Surrogate-model predictions

Compound; Theory; Remark; W_sep [J m-2]
Mo5Si3 (110) grown on cubic HfO2 (110); surrogate r²SCAN+rVV10; this method failed a lab check: work of separation; 1.84
GaAs (111)B grown on Na2S (111); surrogate r²SCAN+rVV10; -; 0.82